Ba3BrTe4Y [I4/mcm], vanadium dopant on an Y site; ML-r2SCAN+rVV10 with HSE06 band edges (remark: further charges may be stable); (0/1−) level relative to the valence band maximum 1.19 eV
ZrNi2Ga on AlAs(001); ML-r2SCAN with HSE06 band edges (remark: this method failed a lab check); E_c − E_F at the interface 0.71 eV